# Approximate values from a learned model for real and hypothetical materials (not first-principles results)

## RbBaPO4 in C2/c
ML-r²SCAN shifted to the HSE06 gap results
predicted absorption onset relative to the band gap: 0.760 eV

## NH4BaSnF7 in Pc
ML-r²SCAN shifted to the HSE06 gap results
predicted absorption onset relative to the band gap: 0.263 eV

## Ge7H16C15SO11 in P63
ML-r²SCAN+rVV10 shifted to the HSE06 gap results
predicted absorption onset relative to the band gap: 0.056 eV

## Sr2MgAlN3 in P1
ML-r²SCAN shifted to the HSE06 gap results
predicted absorption onset relative to the band gap: 0.226 eV

## Cs4MnFeP8O24 in P21/c
ML-r²SCAN shifted to the HSE06 gap results
predicted absorption onset relative to the band gap: 0.682 eV

## AlTi2O4N in Cmcm
ML-r²SCAN shifted to the HSE06 gap results
predicted absorption onset relative to the band gap: 0.203 eV

## KAg3Cd4F12 in Im-3
ML-r²SCAN shifted to the HSE06 gap results
predicted absorption onset relative to the band gap: 1.198 eV

## MgAl2SiO6 in P21/c
ML-r²SCAN shifted to the HSE06 gap results
predicted absorption onset relative to the band gap: 0.178 eV

## K2TaBr4F2 in C2/m
ML-r²SCAN+rVV10 shifted to the HSE06 gap results
predicted absorption onset relative to the band gap: 0.341 eV

## VRuSb in F-43m
ML-r²SCAN+rVV10 shifted to the HSE06 gap results
predicted absorption onset relative to the band gap: 0.752 eV

## Li3Ti9O20 in P1
ML-r²SCAN+U shifted to the HSE06 gap results
predicted absorption onset relative to the band gap: 0.103 eV

## NaCa3IrO6 in R-3c
ML-r²SCAN shifted to the HSE06 gap results
predicted absorption onset relative to the band gap: 0.044 eV

## MgGe3Se4 in Pm
ML-r²SCAN+rVV10 shifted to the HSE06 gap results
predicted absorption onset relative to the band gap: 0.144 eV

## K3Sb7O9S3 in P63
ML-r²SCAN shifted to the HSE06 gap results
predicted absorption onset relative to the band gap: 0.089 eV

## LuMg2Cr3S8 in R-3m
ML-r²SCAN shifted to the HSE06 gap results
predicted absorption onset relative to the band gap: 0.226 eV

## In5Ga5As6S3O3 in P21/c
ML-r²SCAN shifted to the HSE06 gap results
predicted absorption onset relative to the band gap: 0.214 eV